* monoclinic BiNbO5 (P21/c, no. 14): ML-HSE06 predicted E_gap 2.3 eV
* Rb2UZrO6 (Fm-3m): ML-DD-r2SCANH with spin-orbit coupling predicted E_gap 4.5 eV
* Na2InPuBr6 (R3): ML-HSE06 predicted E_gap 2.8 eV
* Rb3LiGe12P4Se20 (R3m): ML-HSE06+D3 predicted E_gap 1.7 eV
* orthorhombic Zn16Sr16OTe31 (Cmm2, no. 35): ML-HSEsol predicted E_gap 1.9 eV
* monoclinic Ga7Cu8SiO16 (C2/m, no. 12): ML-HSE06 predicted E_gap 0.1 eV
* MnInTeO6 (Pc): ML-HSE06 predicted E_gap 2.4 eV
* orthorhombic SnPbAg2S4 (Ama2, no. 40): an ML model of an optimally tuned hybrid with spin-orbit coupling predicted E_gap 2.0 eV
* hexagonal ordered Ta0.5Nb0.5N (P63mc, no. 186): ML-HSE06 predicted E_gap 0.0 eV
* orthorhombic Ag5Be4Ba2F18 (P212121, no. 19): ML-HSE06 predicted E_gap 0.4 eV
* rhombohedral Cd3TeSe6 (R-3, no. 148): ML-DD-RSH-CAM with spin-orbit coupling predicted E_gap 1.0 eV
* monoclinic Ga6In8Ba3Si6O35F2 (C2, no. 5): ML-HSE06 predicted E_gap 4.1 eV
* trigonal GaSrSiH (P3m1, no. 156): ML-HSE06 predicted E_gap 1.1 eV
* tetragonal VTiFeO6 (P42nm, no. 102): ML-HSE06 predicted E_gap 2.3 eV
* orthorhombic GaCd2LiSO3 (Pmn21, no. 31): ML-HSE06 predicted E_gap 2.4 eV
* monoclinic Rb3LiB4F16 (Pm, no. 6): ML-HSE06 predicted E_gap 10.1 eV